Surrogate-model predictions

- BaAgP(10-10)/BaH2(011) stack: ML-predicted r2SCAN+rVV10 work of separation 0.67 J/m2
- LiC(101)/AlSb(100) stack: ML-predicted r2SCAN+rVV10 work of separation 0.76 J/m2
- Cr(110) on NiGe(111) (MnP structure): ML-predicted r2SCAN+rVV10 (remark: this method has passed no lab check, and failed one on pairs that react) work of separation 3.7 J/m2
- TiGa3(101)/SrMg2N2(0001) stack: ML-predicted r2SCAN+rVV10 (remark: this method failed a lab check: work of separation) work of separation 1.24 J/m2
- LaMg(111)/V2GaC(0001) stack: ML-predicted r2SCAN+rVV10 work of separation 2.82 J/m2
- K2PdCl4(001)/InP(110) stack: ML-predicted r2SCAN+rVV10 work of separation 0.22 J/m2
- Co2MnGa(100)/MgGeP2(001) stack: ML-predicted r2SCAN+rVV10 (remark: this method failed a lab check: work of separation) work of separation 3.18 J/m2
- K(110)/VB(111): ML-predicted r2SCAN+rVV10 (remark: this method has passed no lab check, and failed one on pairs that react) work of separation 1.09 J/m2
- ScAl3(111)/Ti3Al(0001) stack: ML-predicted r2SCAN+rVV10 work of separation 3.68 J/m2
- Fd-3m LiGa(110) on P213 CoSi(100): ML-predicted r2SCAN+rVV10 work of separation 2.07 J/m2
- YCu5(11-21)/V3S(100) stack: ML-predicted r2SCAN+rVV10 work of separation 2.97 J/m2
- Au(111)/YTaO4(−111): ML-predicted r2SCAN+rVV10 (remark: this method failed a lab check: a work of adhesion's change between two substrates) work of separation 0.58 J/m2
- Ar(100)/Sm2O2S(0001) stack: ML-predicted r2SCAN+rVV10 work of separation 0.15 J/m2
- R-3m Bi(0001) on P-3m1 La2O3(01-11): ML-predicted r2SCAN+rVV10 (remark: this method failed a lab check: work of separation) work of separation 0.39 J/m2
- Fm-3m YB12(111) on Fd-3m YPt2(111): ML-predicted r2SCAN+rVV10 work of separation 5.23 J/m2
- CuInS2(101)/MgCl2(0001) stack: ML-predicted r2SCAN+rVV10 work of separation 0.18 J/m2
- RuAl(100)/ZnIn2Se4(001) stack: ML-predicted r2SCAN+rVV10 (remark: this method failed a lab check: work of separation) work of separation 3.14 J/m2
- Sb2Te(0001)/LaRu2(100) stack: ML-predicted r2SCAN+rVV10 work of separation 2.15 J/m2
- Ga(010)/WO3(010): ML-predicted r2SCAN+rVV10 (remark: this method failed a lab check: a work of adhesion's change between two substrates) work of separation 0.73 J/m2
- AlInP2(112) [zincblende (110)]/tetragonal PbTiO3(100) stack: ML-predicted r2SCAN+rVV10 work of separation 1.03 J/m2
- Re(0001)/rutile-structured SiO2(110): ML-predicted r2SCAN+rVV10 (remark: this method failed a lab check: a work of adhesion's change between two substrates) work of separation 1.22 J/m2
- P3221 SiO2(10-11) on I-42d CdSnAs2(110): ML-predicted r2SCAN+rVV10 work of separation 1.32 J/m2
- TiAl(110)/body-centered cubic W(100) stack: ML-predicted r2SCAN+rVV10 work of separation 4.74 J/m2
- Cu2GeTe3(010)/SrF2(110) stack: ML-predicted r2SCAN+rVV10 (remark: this method failed a lab check: work of separation) work of separation 0.43 J/m2
- YbHg(110)/LaCuO3(01-12) stack: ML-predicted r2SCAN+rVV10 work of separation 5.24 J/m2
- CoPt(101)/WP2(010) stack: ML-predicted r2SCAN+rVV10 work of separation 2.49 J/m2
- ThN(110)/rhombohedral GeTe(11-20) stack: ML-predicted r2SCAN+rVV10 (remark: this method failed a lab check: work of separation) work of separation 1.52 J/m2
- MoP2(010)/Hf2Si(211) stack: ML-predicted r2SCAN+rVV10 work of separation 3.05 J/m2
- Ca2V2O7(001)/K2S(111) stack: ML-predicted r2SCAN+rVV10 work of separation 0.47 J/m2
- HfMo2(100)/InGaAs2(100) [zincblende (110)] stack: ML-predicted r2SCAN+rVV10 (remark: this method failed a lab check: work of separation) work of separation 3.27 J/m2
- Zr5Al3C(0001)/Ru(0001) stack: ML-predicted r2SCAN+rVV10 work of separation 4.5 J/m2
- V3B4(001)/MoB(001) stack: ML-predicted r2SCAN+rVV10 work of separation 5.77 J/m2